BaHf₃InPt₂ (R3m) / ML-DFT-r2SCAN / estimated band gap 0.00 eV
Li₂Ta₄O₁₁ (Cmc2₁) / ML-r2SCANh (remark: without LO-TO splitting) / highest optical phonon frequency at Γ 970 cm^-1
Zr₃Nb₄N₈ (Cm) / ML-DFT-r2SCAN / estimated band gap 0.00 eV
La₄Sb₃As (100) surface (Pm-3m) / ML-r2SCAN+rVV10 / surface energy γ 0.66 J m⁻²
Rh(001) on YTaO4(010) (M′-fergusonite structure) / ML-r2SCAN+rVV10 with HSE06 band edges / Ec − EF at the interface 1.57 eV
AlAsSb (Sb content 93.75%)/Al₀.₉₃₇₅Ga₀.₀₆₂₅As₀.₁₂₅Sb₀.₈₇₅, pseudomorphic on GaSb(001) / ML-HSE06+SOC (remark: this method failed a lab check) / conduction band step from AlAs₀.₀₆₂₅Sb₀.₉₃₇₅ to Al₀.₉₃₇₅Ga₀.₀₆₂₅As₀.₁₂₅Sb₀.₈₇₅ -0.03 eV
CaAuLi (Pnma) / ML-DFT-r2SCAN / Drude plasma frequency 4.02 eV
amorphous B₀.₅Sn₀.₅O₁.₂₇N₀.₃₂ deposited on GaN / ML-r2SCAN with hybrid band edges (remark: a learned potential made the glass; this method failed a lab check) / conduction band step from GaN to B₀.₅Sn₀.₅O₁.₂₇N₀.₃₂ 0.75 eV
P63/mmc Dy(10-11) on Ia-3 La2O3(110) / ML-r2SCAN+rVV10 (remark: this method failed a lab check) / interfacial work of separation 1.79 J m⁻²
CuBi (P2₁/m) / ML-DFT-r2SCAN / formation energy from the elements 0.12 eV atom⁻¹
Sc₆PSe₃S₂ (C2/m) / ML-DFT-r2SCAN / estimated band gap 0.00 eV
HfZr2O6 (P-1), (112) surface / ML-DFT-r2SCAN / Cl adsorption energy (r2SCAN) 0.64 eV
Sn–Ge–Se glass (12 at.% Sn, 35 at.% Ge and 53 at.% Se) / ML-r2SCAN+rVV10 (remark: a learned potential made the glass) / gravimetric density 4.95 g/cm3
Na₂MgGeS₄ (I-4) / ML-DFT-r2SCAN / modulus of rigidity 10.0 GPa
UTi₂Re₈Ge₈Mo₄ (116) surface (I4mm) / ML-DFT-r2SCAN / N adsorption energy (r2SCAN) -1.72 eV
bilayer of CsHg₅Cl₁₁ / ML-r2SCAN+rVV10 (remark: this method failed a lab check) / work of adhesion 0.375 J m⁻²
InGaAs (In content 93.75%)/InAlSb (In content 50%), pseudomorphic on GaSb(001) / ML-HSE06+SOC (remark: this method failed a lab check) / valence band step from In₀.₅Al₀.₅Sb to In₀.₉₃₇₅Ga₀.₀₆₂₅As -0.52 eV
LiPaUO₆ (C2/c), temperature: 300 / ML-DFT-r2SCAN / directionally averaged lattice thermal conductivity κl at 300 K for a monoisotopic composition (Peierls–Boltzmann equation, r2SCAN) 3.14 W m⁻¹ K⁻¹
monoclinic TaSb₂(10-1) on a monoclinic In₆S₇(001) substrate / ML-r2SCAN+rVV10 with HSE06 band edges (remark: this method failed a lab check) / Ec − EF at the interface 0.35 eV
hexagonal TaSi₂(0001) on a hexagonal Si₃N₄(11-20) substrate / ML-r2SCAN+rVV10 with HSE06 band edges (remark: this method failed a lab check) / Ec − EF at the interface 3.43 eV
Zr₂NBr₈ (P2/c) / ML-r2SCAN+U+rVV10 / hole effective mass 6.9 m0
magnesium peroxide (P-3m1) / ML-r2SCAN+U+rVV10 (remark: without LO-TO splitting) / highest optical phonon frequency at Γ 961 cm^-1
CaSnF₆ (10-10) surface (R-3m), from the bulk band edges / ML-DFT-r2SCAN / ionisation energy 10.49 eV
Ca₂ZrTiO₆ (P2₁/c) / ML-DFT-r2SCAN (remark: without LO-TO splitting) / highest optical phonon frequency at Γ 789 cm^-1
tetragonal Li₂CN₂(101)/trigonal SiO₂(10-10) stack, fit 3 / ML-r2SCAN+rVV10 (remark: this method failed a lab check) / interfacial work of separation 2.02 J m⁻²
InPSb (Sb content 37.5%)/In₀.₈₁₂₅Al₀.₁₈₇₅As₀.₁₂₅P₀.₈₇₅, pseudomorphic on InP(001) / ML-HSE06+SOC (remark: this method failed a lab check) / conduction band step from InP₀.₆₂₅Sb₀.₃₇₅ to In₀.₈₁₂₅Al₀.₁₈₇₅As₀.₁₂₅P₀.₈₇₅ 0.21 eV
InCoO₃ (Pnma) / ML-DFT-r2SCAN / hole effective mass 3.7 m0
Na₂SiTeO₆ (R3) / ML-r2SCAN+rVV10 / directionally averaged lattice thermal conductivity κl at 300 K for a monoisotopic composition (Peierls–Boltzmann equation, r2SCAN) 9.7 W m⁻¹ K⁻¹
RbSnVCl₆ (P312) / ML-r2SCAN+U+rVV10 / CBM effective mass 6.7 m0
Lu₄Sr₃Te (201) surface (Cmmm) / ML-DFT-r2SCAN / surface energy γ 0.54 J m⁻²
La₂AgSe (Cmcm) / ML-r2SCAN+rVV10 / bulk elastic modulus 64 GPa
GaY₇N₈ (Cm), Vac_{N} migration, ion charge: -3, path: the easiest / ML-r2SCAN on a learned potential's paths / barrier height for migration 1.95 eV